Neither calculated nor measured, every value below is a machine-learned model's estimate of what the named method would find. Some random noise has been added.

Applied to Na(110) in contact with Sn-ended Zr2SnC(0001) (211 MAX structure) across an interface containing a sheet density of 9.7e14 Cl atoms per cm² (remark: not checked against measurements), estimated r2SCAN gives the relaxed work of separation (impurity left on the energetically preferred surface) as about 1.2 J/m2.
Our estimated r2SCAN+rVV10 estimate of the interfacial work of separation for the Mo(110)/berlinite-type AlPO4(10-12) junction incorporating a sheet density of 8.9e14 Al atoms per cm² (remark: this method failed a lab check: a work of adhesion's change between two substrates) is 1.43 J/m².
The relaxed film-substrate work of separation for X1 oxyorthosilicate-type La2SiO5(-101) covered first with Cr impurities at 5.5e14 cm⁻² and then with In(101) (remark: not checked against measurements), according to estimated r2SCAN, is 0.80 J/m2.
The separation energy per unit area (after relaxation, impurity kept on the side that minimizes the energy) that estimated r2SCAN+rVV10 assigns to the interface between Cu(001) and Ta-ended aluminium diboride-type TaB2(0001) containing B at a dose of 1.1e15 cm^-2 (remark: this method has passed no lab check, and failed one on pairs that react) is 4.7 J/m2.
As for an overlayer of Sn(100) on Ta-ended Ta2N(0001) (ε-Fe2N structure) with 2.5 atoms/nm² of Cl at the buried interface (remark: this method has passed no lab check, and failed one on pairs that react), the separation energy per unit area (after relaxation, impurity kept on the side that minimizes the energy) with estimated r2SCAN+rVV10 comes out at about 2.2 J/m².
